Estimated by a model fitted to DFT

surrogate r²SCAN+rVV10 gives orthorhombic RuSb2(110) covered by hexagonal ScB2(10-11) (remark: this method failed a lab check: work of separation) an interfacial work of separation of 2.23 J m-2.
surrogate r²SCAN+rVV10 predicts that hexagonal MnSb(10-10) covered by tetragonal BaNb4O6(001) has an interfacial work of separation of 0.71 J m-2.
surrogate r²SCAN+rVV10 gives Na(110)/Hf-ended SrHfO3(101) (remark: this method failed a lab check: a work of adhesion's change between two substrates) an interfacial work of separation of 0.8 J m-2.
surrogate r²SCAN+rVV10 predicts that orthorhombic Gd3GaO6(110) covered by fcc Rh(111) (remark: this method failed a lab check: work of separation) has an interfacial work of separation of 1.5 J m-2.